ML estimates for known or invented materials (not first-principles results)

1. YU [P4/mmm], (001) surface: ML-DFT (r2SCAN) workfunction 3.01 eV
2. rutile RuO₂(110)/SiC(111)B [F4̄3m] Schottky contact, coincidence cell 2: ML-r²SCAN+rVV10 with HSE06 band edges (remark: this method failed a lab check) Schottky barrier to the conduction band 1.21 eV